Surrogate-model predictions

At the ML-HSE06 level, a carbon interstitial next to a vanadium interstitial in monoclinic hafnium dioxide (space group P2₁/c) shows an association energy for Cᵢ⁺ + vanadiumᵢ²⁺ ⇌ (Cᵢ-vanadiumᵢ)³⁺ (positive if bound) of 0.44 eV.